Machine-learning estimates, not calculations

| Crystal | Method | Remark | Work of separation W_sep [J m-2] |
|---|---|---|---|
| Be(0001) on SrO(001) (rock salt structure) | ML-predicted r2SCAN+rVV10 | this method failed a lab check: a work of adhesion's change between two substrates | 0.75 |
| P-62m TaN(11-20) on Pm-3m NbRh3(100) | ML-predicted r2SCAN+rVV10 | - | 3.7 |
| wurtzite CuI(10-10)/CuNbO3(110) stack | ML-predicted r2SCAN+rVV10 | - | 0.45 |
| I41md NbAs(001) on P4/mbm YB4(001) | ML-predicted r2SCAN+rVV10 | - | 3.96 |
| Sb2Te3(0001)/CaMg2As2(0001) stack | ML-predicted r2SCAN+rVV10 | - | 0.51 |
| NbGa3(101)/WSi2(110) stack | ML-predicted r2SCAN+rVV10 | - | 3.25 |
| La(111) bonded to PbF2(111) | ML-predicted r2SCAN+rVV10 | this method failed a lab check: a work of adhesion's change between two substrates | 2.67 |
| Pnnm NiSb2(010) on I4/mcm Ir3Si(001) | ML-predicted r2SCAN+rVV10 | - | 2.73 |
| Pnma IrSi(011) on P6/mmm NbAu2(10-10) | ML-predicted r2SCAN+rVV10 | - | 3.94 |
| ZrGe2(021)/BAs(110) stack | ML-predicted r2SCAN+rVV10 | this method failed a lab check: work of separation | 1.36 |
| Fm-3m Ag(111) on P6222 NbSi2(10-11) | ML-predicted r2SCAN+rVV10 | - | 2.32 |
| P4/mbm YB4(100) on Cmcm YGe3(001) | ML-predicted r2SCAN+rVV10 | - | 2.35 |
| TiSi2(001) [Cmcm]/ZnGeN2(100) stack | ML-predicted r2SCAN+rVV10 | this method failed a lab check: work of separation | 1.98 |
| Pm-3m NdB6(111) on Pnma Ca2Si(100) | ML-predicted r2SCAN+rVV10 | this method failed a lab check: work of separation | 1.01 |
| Nb2AlC(0001)/IrO2(110) stack | ML-predicted r2SCAN+rVV10 | - | 5.07 |
| Ag(001) bonded to corundum-structured In2O3(01−12) | ML-predicted r2SCAN+rVV10 | this method failed a lab check: a work of adhesion's change between two substrates | 1.29 |